| formula | space group | case | functional | remark | result |
|---|---|---|---|---|---|
| BaAcScZrO6 | P21212 | - | ML-DFT (r2SCAN) | - | shear modulus 85 GPa |
| CrZn electrode on a-HfO2 | - | - | ML-DFT (r2SCAN) | a learned potential made the glass | unrelaxed work of separation 1.23 J/m² |
| Mg2ZnS3 | Pc | interstitial Cu | an ML model of the study of a defect (r²SCAN+rVV10, against HSE06's band edges) | further charges may be stable | defect's formation energy in mid-gap, under the growth that favours it 1.33 eV |
| bilayer GeS | - | - | ML-r²SCAN+rVV10 | this method failed a lab check | work of separation 0.461 J/m² |